(1 0 -1)-oriented Lu2CrO6 surface (C2/c) | ML-r²SCAN | VBM depth below vacuum: 7.06 eV
BaCaAg2Sb2 (P-3m1) | ML-r2SCAN+rVV10 | estimated band gap: 0.05 eV
scandium diboride on top of aluminum nitride (000-1) | ML-r²SCAN | interfacial energy γ: 1.44 J m-2
niobium trisulphide (P2_1/c), Cl atom occupying a S lattice site | ML-r2SCAN+rVV10 with HSE06 band edges (remark: further charges may be stable) | trap level Et − Ev (0/1-): 0.65 eV
(3-1-21)-oriented La3Cu4 surface (R-3) | ML-r²SCAN | work function φ: 2.84 eV
I4/mcm Zr2Si(101) on P21/c La2Si2O7(011) | ML-r2SCAN+rVV10 (remark: this method failed a lab check) | work of separation: 1.36 J m-2
Mg3Zn3Mo2N8 (P21/m), (12-1) surface | ML-r²SCAN | surface energy γ: 1.08 J m-2
VPd3 on top of 3C-SiC (001) | ML-r²SCAN | interfacial energy γ: 1.05 J m-2
sodium chloride (100)/cesium peroxide (011) stack | ML-r2SCAN+rVV10 with HSE06 band edges | VBM of NaCl relative to CsO: -4.95 eV
Mg4Ag3As3Pb3S13 (P4/nmm), F atom occupying a S lattice site, in the growth that favours it most | ML-r2SCAN+rVV10 with HSE06 band edges (remark: further charges may be stable) | defect formation enthalpy with the Fermi energy at midgap: 1.35 eV
SrPdIn6 (P4/mmm) | ML-r2SCAN+rVV10 | estimated band gap: 0.00 eV
AlAs0.4375P0.5625/Al0.1875Ga0.8125As0.625P0.375 on GaAs(001) | ML-HSE06 with spin–orbit coupling (remark: this method failed a lab check) | VBM of AlAs0.4375P0.5625 relative to Al0.1875Ga0.8125As0.625P0.375: -0.55 eV
crystalline tantalum carbide/a-Al2O3 interface | ML-r²SCAN (remark: a learned potential made the glass) | unrelaxed Wad: 1.45 J m-2
AlAs3O9 (Cc) | ML-r²SCAN | ΔHf: -1.62 eV/atom
CoGa3 on top of c-BN (110) | ML-r²SCAN | interfacial energy γ: 3.61 J m-2
Ba2Pt4PdIn3 (P-4m2) | ML-r²SCAN | bulk modulus B0: 90 GPa
rhenium diboride on top of β-Ga2O3 (100) | ML-r2SCAN with HSE06 band edges (remark: this method failed a lab check) | n-type Schottky barrier: 0.17 eV
a-Ge2Sm2O7/gallium nitride | ML-r2SCAN with hybrid band edges (remark: a learned potential made the glass; this method failed a lab check; 4f levels left out) | conduction band discontinuity (Ge2Sm2O7 relative to GaN): 1.41 eV
SrO-Al2O3-SiO2 glass (molar ratio 50:25:25) | ML-HSE (remark: a learned potential made the glass) | estimated energy gap including band tails: 5.03 eV
non-crystalline Co61Zr23Nb9Ta7 | ML-r²SCAN (remark: a learned potential made the glass) | formation energy relative to the pure elements: -0.03 eV/atom
CoIr2Pt2 (R-3m) | ML-r²SCAN | Drude plasma energy ħΩ_p: 6.33 eV
Li4HgP2 (Cc) | ML-r2SCAN+rVV10 (remark: without LO-TO splitting) | maximum zone-center phonon frequency (no LO-TO splitting): 436 cm-1
potassium tantalate/PbTi0.5Sn0.5O3 heterojunction, strained to Sr0.5Pb0.5Zr0.75Ti0.25O3 (001) | an ML model of a dielectric-dependent hybrid with spin–orbit coupling (remark: this method failed a lab check) | VBM of KTaO3 relative to PbSn0.5Ti0.5O3: -0.73 eV
Al3Sc(111) on SrO(001) (rock salt structure) | ML-r2SCAN+rVV10 (remark: this method failed a lab check) | work of separation: 0.93 J m-2
a-Ta0.7Ru0.3O2.2/Ga2AsSb | ML-r2SCAN with hybrid band edges (remark: a learned potential made the glass; this method failed a lab check) | conduction band discontinuity (Ta0.7Ru0.3O2.2 relative to Ga2AsSb): 1.29 eV
(21-31)-oriented BaCo2(PO4)2 surface (R-3), from the bulk band edges | ML-r2SCAN+U | VBM depth below vacuum: 6.57 eV
amorphous Sb89Y11 oxide | ML-HSE (remark: a learned potential made the glass) | estimated energy gap including band tails: 3.52 eV
Si56Mo44 glass | ML-r²SCAN (remark: a learned potential made the glass) | formation energy relative to the pure elements: -0.07 eV/atom
AgIn(SO4)2 (C2/m), (11-2) surface | ML-r²SCAN | VBM depth below vacuum: 7.13 eV
GaP0.6875As0.3125/Al0.75Ga0.25As0.0625P0.9375 heterojunction, strained to AlP (001) | ML-HSE06 with spin–orbit coupling (remark: this method failed a lab check) | VBM of GaAs0.3125P0.6875 relative to Al0.75Ga0.25As0.0625P0.9375: 0.65 eV
YW6Ge6 (Amm2), interchange of one W atom and one Ge atom, charge: 0 | ML-r²SCAN | energy cost of swapping two nearby atoms: 2.74 eV
Sc6In2C (Fm-3m) | ML-r²SCAN | ΔHf: -0.59 eV/atom